Calculated results with some random noise added

The complex formed by a W dopant on an In site and a Sn dopant on an In site in IGZO (InGaZnO₄) (P2/m) (ordered mixed crystal) was studied in approximate hybrid DFT (HSE06), where its association energy (> 0 is attractive) for Sn_In¹⁺ + W_In¹⁺ → (Sn_In–W_In)²⁺ equals -0.24 eV. Within approximate hybrid DFT (HSE06), the complex formed by a F interstitial and a Lu dopant on a Hf site in m-hafnium oxide (remark: Lu_Hf–F_i(+1) can rearrange into a lower defect; the host may rearrange around Lu_Hf–F_i(+1); a lower state of Lu_Hf–F_i(+1) may be missing; Lu_Hf–F_i(0) can rearrange into a lower defect; the host may rearrange around Lu_Hf–F_i(0); Lu_Hf–F_i can rearrange into a lower defect) is found to have an E(1+/0) - E_VBM of 0.44 eV. C on Si's site next to C on Si's site in 4H-SiC (P63mc) was studied in approximate hybrid DFT (HSE06), where its association energy (> 0 is attractive) for neutral pair from neutral constituents equals -0.16 eV. Within approximate hybrid DFT (HSE06), As on Si's site next to interstitial F in zinc-blende SiGe (F-43m) (an ordered alloy) (remark: As_Si–F_i(+2) can rearrange into a lower defect; F_i(+1) can rearrange into a lower defect; F_i can rearrange into a lower defect) is found to have an association energy (> 0 is attractive) for As_Si¹⁺ + Fᵢ¹⁺ → (As_Si–Fᵢ)²⁺ of -0.26 eV. Nb on Zr's site next to a vacancy of O in monoclinic ZrO2 (P21/c) was studied in approximate hybrid DFT (HSE06), where its E_CBM - E(1-/2-) equals 0.21 eV. The complex formed by a B dopant on a Ga site and an Al dopant on a Ga site in α-gallium nitride was studied in approximate hybrid DFT (HSE06), where its association energy (> 0 is attractive) for neutral pair from neutral constituents equals -0.1 eV. Within approximate hybrid DFT (HSE06), interstitial Sn (Snᵢ) diffusion in bixbyite yttrium oxide (Ia3̄) (q = +4) is found to have a three-dimensional migration energy of 1.98 eV. The complex formed by a Sr dopant on a Hf site and an Al dopant on a Hf site in HZO (HfZrO₄) (Pc) (ordered mixed crystal) was studied in approximate hybrid DFT (HSE06) (remark: the host may rearrange around Al_Hf–Sr_Hf(-1)), where its association energy (> 0 is attractive) for Al_Hf¹⁻ + Sr_Hf⁰ → (Al_Hf–Sr_Hf)¹⁻ equals 1.4 eV.